Machine-learning estimates, not calculations

{"formula": "orthorhombic Cu2GeTe3(121) on cubic ZrIr3(111)", "xc": "ML-r²SCAN+rVV10", "work of interfacial separation [J/m^2]": 2.58}
{"formula": "hexagonal TaB2(0001) on tetragonal ZrAl3(101)", "xc": "ML-r²SCAN+rVV10", "work of interfacial separation [J/m^2]": 4.13}
{"formula": "Ni(001) on IrO2(100) (rutile structure)", "xc": "ML-r²SCAN+rVV10", "remark": "this method has passed no lab check, and failed one on pairs that react", "work of separation (WoS) [J/m^2]": 3.46}
{"formula": "rhombohedral NaNO3(0001) on rhombohedral TeO3(0001)", "xc": "ML-r²SCAN+rVV10", "work of interfacial separation [J/m^2]": 0.61}
{"formula": "cubic PrMg2(100) on orthorhombic Ba3P4(110)", "xc": "ML-r²SCAN+rVV10", "remark": "this method failed a lab check: work of separation", "work of interfacial separation [J/m^2]": 1.5}
{"formula": "monoclinic CuAl(10-1) on cubic Ta(100)", "xc": "ML-r²SCAN+rVV10", "work of interfacial separation [J/m^2]": 3.9}
{"formula": "cubic TaIr3(100) on hexagonal MoS2(0001)", "xc": "ML-r²SCAN+rVV10", "remark": "this method failed a lab check: work of separation", "work of interfacial separation [J/m^2]": 1.85}
{"formula": "tetragonal Zr3Si(100) on hexagonal Ta2GaC(0001)", "xc": "ML-r²SCAN+rVV10", "work of interfacial separation [J/m^2]": 4.05}